Machine-learning estimates for known or invented materials (not simulated directly).

ML-r2SCAN meta-GGA run on NbB2/AlGaAs2(110) finished: interface energy per unit area = 1.3 J m-2
ML-r2SCAN meta-GGA run on TiIr3 on ZnO(000-1) finished: interface energy per unit area = 0.2 J m-2
ML-r2SCAN meta-GGA run on Mg2Y/InGaP2(001) finished: interface energy per unit area = -1.4 J m-2
ML-r2SCAN meta-GGA run on VPt2/GaP(001) finished: interface energy per unit area = 0.8 J m-2
ML-r2SCAN meta-GGA run on YRh/Si(001), with Er segregation finished: interface energy per unit area = -0.5 J m-2
ML-r2SCAN meta-GGA run on VIr/Ga2AsSb(001) finished: interface energy per unit area = 1.1 J m-2
ML-r2SCAN meta-GGA run on Ti3Ir/Cd2SeTe(110) finished: interface energy per unit area = 0.2 J m-2
ML-r2SCAN meta-GGA run on InBi/AlGaSb2(110) finished: interface energy per unit area = 0.4 J m-2